## Fe2B (101) (I4/mcm) deposited on Cr3C2 (001) (Pnma), fit 2
ML-r2SCAN+rVV10 results
contact potential: -0.50 eV

## I4/mmm In(110) on P63mc MoN(10-10)
ML-r2SCAN+rVV10 results
contact potential: -0.28 eV

## Al (110) (Fm-3m) deposited on IrSi (011) (Pnma)
ML-r2SCAN+rVV10 results
contact potential: -0.81 eV

## TiC (100) (Fm-3m) deposited on LaMg (100) (Pm-3m)
ML-r2SCAN+rVV10 results
contact potential: 2.08 eV

## Al (111) (Fm-3m) deposited on Sn (100) (I4_1/amd), fit 3
ML-r2SCAN+rVV10 results
contact potential: 0.05 eV

## SrRuO3 (100) (Pnma) deposited on TaB2 (10-12) (P6/mmm), fit 2
ML-r2SCAN+rVV10 results
contact potential: 0.70 eV

## ScB12 (111) (Fm-3m) deposited on Mo (111) (Im-3m)
ML-r2SCAN+rVV10 results
contact potential: 1.98 eV

## Fm-3m Pb(100) on Pm-3m Cu3Au(100)
ML-r2SCAN+rVV10 results
contact potential: -0.78 eV

## NbP (001) (I4_1md) deposited on LaGa2 (0001) (P6/mmm)
ML-r2SCAN+rVV10 results
contact potential: -0.07 eV

## Mn2Au (001) (I4/mmm) deposited on Au (111) (Fm-3m), fit 2
ML-r2SCAN+rVV10 results
contact potential: -1.31 eV

## P4/nmm Ta2Se(001) on Pm-3m HfRu(110)
ML-r2SCAN+rVV10 results
contact potential: -0.67 eV

## HfSi2 (010) (Cmcm) deposited on LaBi (100) (Fm-3m)
ML-r2SCAN+rVV10 results
contact potential: 0.28 eV

## Co (111) (Fm-3m) deposited on Hf3Al3C5 (0001) (P6_3/mmc)
ML-r2SCAN+rVV10 results
contact potential: 2.00 eV

## Pm-3m HfIr3(100) on Fm-3m TiC(100)
ML-r2SCAN+rVV10 results
contact potential: 0.50 eV

## Ir2P (110) (Fm-3m) deposited on NdSe (100) (Fm-3m)
ML-r2SCAN+rVV10 results
contact potential: 2.66 eV

## Pm-3m AuZn(111) on Pm-3m MgPd(111)
ML-r2SCAN+rVV10 results
contact potential: 0.27 eV

## YSe (100) (Fm-3m) deposited on Ta4AlC3 (0001) (P6_3/mmc)
ML-r2SCAN+rVV10 results
contact potential: -2.25 eV

## NdCd (100) (Pm-3m) deposited on Cr3C2 (001) (Pnma)
ML-r2SCAN+rVV10 results
contact potential: -1.76 eV

## P6/mmm TaB2(10-12) on Fm-3m Cu(100)
ML-r2SCAN+rVV10 results
contact potential: -0.51 eV

## I41/amd YSi2(001) on P-3m1 Co2AlSi2(0001)
ML-r2SCAN+rVV10 results
contact potential: -0.50 eV

## IrO2 (101) (P4_2/mnm) deposited on Hf3Al3C5 (0001) (P6_3/mmc)
ML-r2SCAN+rVV10 results
contact potential: 2.28 eV

## Sm (0001) (P6_3/mmc) deposited on NbP (101) (I4_1md)
ML-r2SCAN+rVV10 results
contact potential: -1.54 eV

## Ag (111) (Fm-3m) deposited on LaPb3 (111) (Pm-3m)
ML-r2SCAN+rVV10 results
contact potential: 0.83 eV

## YAg (110) (Pm-3m) deposited on Co2FeGa (110) (Fm-3m)
ML-r2SCAN+rVV10 results
contact potential: -1.33 eV

## R-3m PtCoO2(11-20) on Cmcm ScGe(010), fit 3
ML-r2SCAN+rVV10 results
contact potential: 1.99 eV

## MnAs (10-10) (P6_3/mmc) deposited on Hf3Ge2 (100) (P4/mbm)
ML-r2SCAN+rVV10 results
contact potential: 1.51 eV

## Pm-3m MgAu(110) on I41/amd Zr9S2(001)
ML-r2SCAN+rVV10 results
contact potential: 0.65 eV

## Rh (111) (Fm-3m) deposited on TiB (101) (Pnma)
ML-r2SCAN+rVV10 results
contact potential: 1.46 eV

## MgPd (110) (Pm-3m) deposited on HfSiS (001) (P4/nmm)
ML-r2SCAN+rVV10 results
contact potential: -0.49 eV

## Fm-3m Pt(100) on Pnma Ru4Si3(001)
ML-r2SCAN+rVV10 results
contact potential: 1.18 eV

## Ta2Ni (110) (I4/mcm) deposited on MnSb (10-11) (P6_3/mmc)
ML-r2SCAN+rVV10 results
contact potential: 0.29 eV

## TaMoN (001) (P4/nmm) deposited on YSb (100) (Fm-3m)
ML-r2SCAN+rVV10 results
contact potential: -1.40 eV